According to ML-HSE06, of the electrons alone, at long wavelengths, AcY3Er4O12 (Pm) has an optical birefringence of 0.039.
According to ML-r²SCAN, huntite-type praseodymium aluminum borate has an optical birefringence of 0.075.